{"formula": "indium(001) [I4/mmm]/Ti2AlC(0001) [P63/mmc] stack", "xc": "ML-r2SCAN+rVV10", "remark": "this method failed a lab check", "work of separation [J/m²]": 3.13}
{"formula": "MgGeO3", "sg": "P63/mmc", "case": "O self-interstitial, at the defect's most favorable μ limit", "xc": "ML-r2SCAN with HSE06 band edges", "remark": "further charges may be stable", "formation energy with Fermi level in mid gap [eV]": 3.49}
{"formula": "SrS3", "sg": "P-421m", "case": "(001) surface plane, from the bulk band edges", "xc": "ML-r2SCAN+rVV10", "ionization potential [eV]": 6.30}
{"formula": "AgScTe2", "sg": "I-42d", "case": "N on Te's site", "xc": "ML-HSE06", "remark": "further charges may be stable", "transition level above valence band (0/-1) [eV]": 0.15}